ML-DFT (r2SCAN) gives CaSc2H10C6O9 (P4/nmm) a hole eff. mass of 3.1 m0.